Rough figures, taken from calculations and perturbed at random

According to approximate hybrid DFT (HSE06), the B$_{\mathrm{Ga}}$-H$_{\mathrm{i}}$ associate in gallium(III) nitride (GaN) has a pair binding energy for B$_{\mathrm{Ga}}$ (q = 0) + H$_{\mathrm{i}}$ (q = +1) → (B$_{\mathrm{Ga}}$-H$_{\mathrm{i}}$) (q = +1) (> 0 is attractive) of 1.39 eV. According to approximate hybrid DFT (HSE06), Si on N's site next to interstitial O in beta-Si3N4 (P63/m) (remark: Si_N–O_i can rearrange into a lower defect; the host may rearrange around O_i(-2)) has a pair binding energy for Si$_{\mathrm{N}}$ (q = +1) + O$_{\mathrm{i}}$ (q = -2) → (Si$_{\mathrm{N}}$-O$_{\mathrm{i}}$) (q = -1) (> 0 is attractive) of 3.71 eV. According to approximate hybrid DFT (HSE06), the P$_{\mathrm{Ge}}$-O$_{\mathrm{i}}$ associate in germanium (Ge) has a pair binding energy for P$_{\mathrm{Ge}}$ (q = +1) + O$_{\mathrm{i}}$ (q = 0) → (P$_{\mathrm{Ge}}$-O$_{\mathrm{i}}$) (q = +1) (> 0 is attractive) of 0.74 eV. According to approximate hybrid DFT (HSE06), the O$_{\mathrm{F}}$-H$_{\mathrm{i}}$ associate in cubic calcium difluoride has a pair binding energy for neutral defects (> 0 is attractive) of 5.25 eV. At the approximate hybrid DFT (HSE06) level, N on O's site next to interstitial F in monoclinic HfO2 (P21/c) (remark: N_O–F_i(0) can rearrange into a lower defect; N_O–F_i can rearrange into a lower defect; the host may rearrange around F_i(0); F_i can rearrange into a lower defect) shows a pair binding energy for neutral defects (> 0 is attractive) of 1.43 eV. According to approximate hybrid DFT (HSE06), the Ca$_{\mathrm{Al}}$-Ca$_{\mathrm{Al}}$ associate in α-aluminium oxide (R$\bar{3}$c) has a pair binding energy for Ca$_{\mathrm{Al}}$ (q = 0) + Ca$_{\mathrm{Al}}$ (q = 0) → (Ca$_{\mathrm{Al}}$-Ca$_{\mathrm{Al}}$) (q = 0) (> 0 is attractive) of 0.83 eV. According to approximate hybrid DFT (HSE06), a vacancy of O next to interstitial H in hexagonal La2O3 (P-3m1) (remark: the atom fills the vacancy) has a pair binding energy for V$_{\mathrm{O}}$ (q = +2) + H$_{\mathrm{i}}$ (q = -1) → (V$_{\mathrm{O}}$-H$_{\mathrm{i}}$) (q = +1) (> 0 is attractive) of 1.76 eV. At the approximate hybrid DFT (HSE06) level, Zn on Ga's site next to a vacancy of As in zinc-blende GaAs (F-43m) (remark: v_As can rearrange into a lower defect) shows a pair binding energy for Zn$_{\mathrm{Ga}}$ (q = -1) + V$_{\mathrm{As}}$ (q = +1) → (Zn$_{\mathrm{Ga}}$-V$_{\mathrm{As}}$) (q = 0) (> 0 is attractive) of 0.68 eV.